## amorphous Ti0.6Zn0.4O1.6 on monolayer MoS2
ML-r²SCAN with hybrid band edges results
remark: a learned potential made the glass; this method failed a lab check
electron barrier: 1.19 eV

## tetragonal MnAl(201) deposited on orthorhombic CsPbBr3(010)
ML-r²SCAN+rVV10 with HSE06 band edges results
remark: this method failed a lab check
electron barrier: 0.73 eV

## Ag2BeSnO4 (I-4), F on O's site, in the growth that favours it most
ML-r²SCAN with HSE06 band edges results
remark: further charges may be stable
formation energy with Fermi level in mid gap: 0.58 eV

## rhombohedral MoB2(01-12) with a cubic BaS(100) overlayer
ML-r²SCAN+rVV10 results
remark: this method failed a lab check
work of separation: 1.28 J/m²

## In0.1875Al0.375Ga0.4375As/In0.5625Al0.4375As heterojunction (substrate: InP(110))
ML-HSE06 with spin–orbit coupling results
remark: this method failed a lab check
electron barrier from the first layer into the second: 0.09 eV

## interface between Rh(001) and LiF(001) (rock salt structure)
ML-r²SCAN+rVV10 with HSE06 band edges results
electron barrier: 6.41 eV

## Rh(110)/ML ZrS2 junction
ML-r²SCAN+rVV10 results
unrelaxed work of separation: 2.37 J/m²

## Y2GeS4 (Fd-3m)
ML-r²SCAN+rVV10 results
remark: without LO-TO splitting
highest zone-center phonon frequency: 314 cm-1

## orthorhombic AsRhTe (Pca2_1)
ML-r2SCAN results
formation energy: -0.57 eV/atom

## MnIr3Te8 (P-3m1), (0001) surface
ML-r2SCAN results
surface energy: 0.14 J/m2

## Ru solute in Ni at 800 K
ML-r2SCAN results
free energy of segregation to grain boundaries: -0.23 eV

## tetragonal AgInMg2S4 (I-42m), Ag_Mg–Mg_Ag double antisite, charge: 0
ML-r2SCAN results
energy to exchange two nearby atoms: 0.44 eV

## a-Lu0.6Ga0.4O1.09N0.27 in contact with GaN
ML-r²SCAN with hybrid band edges results
remark: a learned potential made the glass; this method failed a lab check
electron barrier: 0.83 eV

## Zr3Sn gate on a-Al2O3
ML-r2SCAN results
remark: a learned potential made the glass; this method failed a lab check
effective work function: 3.76 eV

## amorphous Ge4Se96 (at.%)
ML-r²SCAN with HSE06's shift results
remark: a learned potential made the glass; this method failed a lab check
estimated Tauc gap: 1.51 eV

## orthorhombic AsRb3S4 (Pnma)
ML-r²SCAN+rVV10 results
bulk modulus: 18.9 GPa